These calculated values have been blurred a little, so none is exact

compound	space group	system	theory	remark	result
m-HfO2	-	N_O-V_O complex	approximate HSE06	the host may rearrange around N_O–v_O(+5); the host may rearrange around N_O(+3)	binding energy (attraction positive) for N_O(+3) + v_O(+2) → N_O–v_O(+5) -1.06 eV
α-quartz SiO2	P3221	complex of Mg replacing a Si atom and substitutional Mg on the Si sublattice	approximate HSE06	Mg_Si–Mg_Si can rearrange into a lower defect; the host may rearrange around Mg_Si(0)	binding energy of the -1 complex 3.73 eV
monoclinic ZrO2	-	N substituting for O and substitutional Ti on the Zr site on neighbouring sites	approximate HSE06	-	binding energy at E_F = mid-gap 0.45 eV
InGaZnO4	P2/m	nearest-neighbor pair of a H atom at an interstitial site and a vacancy on the In site, an ordered alloy	approximate HSE06	v_In–H_i(+2) can rearrange into a lower defect; the host may rearrange around v_In–H_i(+2); the host may rearrange around v_In(0)	reaction energy gain for v_In(0) + H_i(+1) + h⁺ → v_In–H_i(+2) 2.02 eV
β-Si3N4	-	B on the Si site paired with P on the Si site	approximate HSE06	-	binding energy (attraction positive) for B_Si(0) + P_Si(+1) → B_Si–P_Si(+1) 0.26 eV
zinc-blende SiC	-	first-neighbour pair formed by the Al-on-Si substitution and one Al atom in place of a host Si atom	approximate HSE06	-	association energy for Al_Si(-1) + Al_Si(-1) → Al_Si–Al_Si(-2) -0.58 eV
wurtzite GaN	P63mc	B_Ga substitutional defect next to S at a site normally held by N	approximate HSE06	-	pair binding energy (B_Ga(0) + S_N(+1) → B_Ga–S_N(+1)) 0.69 eV
HfZrO4	Pc	N-on-O substitution next to one Ga atom in place of a host Hf atom, an ordered alloy	approximate HSE06	-	binding energy (positive if they attract) (Fermi level at mid-gap) 0.05 eV